{"formula": "Al0.25Ga0.75As/Al0.25Ga0.75As0.875Sb0.125 on InP(001)", "xc": "ML-HSE06+SOC", "remark": "this method failed a lab check", "VBO (Al0.25Ga0.75As − Al0.25Ga0.75As0.875Sb0.125) [eV]": -0.09}
{"formula": "ordered Rb0.5K0.5I", "sg": "R-3m, No. 166", "xc": "ML-r2SCAN+rVV10", "hole effective mass [mₑ]": 2.45}
{"formula": "cubic antiperovskite Sr3BiN(110)/cubic Ge(111) interface", "xc": "ML-r2SCAN+rVV10", "remark": "this method failed a lab check", "ideal work of separation (W_sep) [J/m²]": 1.19}
{"formula": "Ti2Ga3Ni7O22", "sg": "P-3m1", "xc": "ML-r2SCAN+U", "average electron effective mass [mₑ]": 2.8}
{"formula": "bcc Cs(110) contact to α-CaF2(110)", "xc": "ML-r2SCAN+rVV10 with HSE06 band edges", "remark": "this method failed a lab check", "φBn [eV]": 1.76}
{"formula": "amorphous La61Zr32Al7 oxide", "xc": "ML-DFT (r2SCAN)", "remark": "a learned potential made the glass", "static dielectric constant ε0": 24.4}
{"formula": "cubic SrCl2(110)/cubic Cs2SnCl6(111) interface", "xc": "ML-r2SCAN+rVV10", "remark": "this method failed a lab check", "ideal work of separation (W_sep) [J/m²]": 0.27}
{"formula": "Tl17H15N3O4S", "sg": "P-1", "xc": "ML-hybrid DFT (HSE06)", "predicted bandgap energy [eV]": 1.03}